Surrogate-model predictions

I4/mmm TiAl₃(101) on top of Pm-3n V₃Si(100) by ML-r²SCAN+rVV10 -> work per unit area to separate the interface into two free surfaces 3.95 J/m^2
F-43m GaN(110) on F-43m HfPdSn(110) by ML-r²SCAN+rVV10 -> work per unit area to separate the interface into two free surfaces 2.7 J/m^2